β-Al0.75Ga1.25O3/β-Al0.75In0.5Ga0.75O3 on β-Al0.25In0.5Ga1.25O3(010); an ML model of a dielectric-dependent hybrid + SOC (remark: this method failed a lab check); barrier height for electrons going from β-Al₀.₇₅Ga₁.₂₅O₃ to β-Al₀.₇₅In₀.₅Ga₀.₇₅O₃: -0.60 eV